Estimates, from a fitted model

For each compound: ML-estimated Youngs modulus [GPa]; ML-estimated Debye temperature Θ_D [kelvin]; ML-estimated mean atomic volume [Å³]; ML-estimated thermal conductivity [W/mK]; ML-estimated melting point [kelvin]
Ir2B2N = 229, 287, 10.54, 24, 1600
Mo2FeRu = 276, 396, 14.02, 22, 1900
Ta0.33Fe0.45Pd0.165Pt0.055 = 262, 337, 14.06, 9, 1800
Mn2AlSi2 = 229, 592, 12.79, 10, 1400
VCo2Cu4 = 173, 375, 11.76, 23, 1200
Ti5B6 = 473, 957, 10.12, 63, 2700
Rh2Ru2InGe = 197, 300, 14.74, 8, 1600
Sb9H8S5N2 = 28.3, 197, 19.92, 1.2, 580
Y0.46In1.54O3 = 170, 429, 13.31, 7.9, 2200
W0.25Mo0.75N0.97 = 463, 574, 10.08, 27, 2200
cubic MoMn0.09Si0.91Sr2 (Fm-3m) = 43.9, 204, 30.7, 2.1, 1300
Y2Eu3Ge7 = 95, 258, 22.9, 6.4, 1400
Ti0.06V0.94C = 445, 919, 9.39, 29, 2800
HHf4CN4 = 343, 458, 11.39, 20, 2700
NaZnNbO4 = 113, 425, 12.41, 1.8, 1400
V0.33Fe0.45C0.044Al0.176 = 245, 511, 12.12, 7.8, 1600
tetragonal Sm2Si3.3Al0.5O3.5N2.7 (P-421m) = 184, 523, 13.50, 4.4, 1900
ZrGe = 192, 416, 18.64, 16, 2300
Ta1.8Al1.2 = 268, 356, 16.74, 25, 2300
Mn2C = 256, 530, 9.62, 14, 1600
NbFeTi = 181, 385, 15.11, 15, 1700
Ba0.92Pd4Sb8.6Sn3.4 = 88, 220, 24.7, 9, 990
Fe0.93Ni0.07 = 187, 433, 11.87, 57, 1600
Sr3VN3H = 90, 343, 16.58, 2.4, 1400
Ti0.94Ta0.06C = 464, 874, 10.59, 37, 3200
TiZn22 = 119, 337, 15.10, 44, 840
ZnWN2 = 328, 467, 10.14, 18, 2000
Se0.75S0.25 = 24.3, 154, 26.6, 1.4, 460
Fe2B2N = 309, 672, 8.17, 17, 1600
cubic Ce3Hf0.14Zr0.86O8 (Fm-3m) = 217, 456, 13.11, 5.6, 2600
TiCdNi2Sb2 = 121, 299, 18.49, 3.0, 1200
MoV = 198, 404, 14.55, 100, 2400